Predictions of a model fitted to DFT:

formula	space group	case	method	result
B2S2Se2Sr	Cccm, no. 66	at 300 K	ML-r2SCAN+rVV10	isotopically pure lattice thermal conductivity 4.7 W/(m K)
Cs12I21Li7Tc2 (110)	Im-3m, no. 229	-	ML-r²SCAN	surface energy 0.11 J/m2